ML-r2SCAN gives Cu5La5O13 [C2] a formation energy from the elements of -2.34 eV atom⁻¹.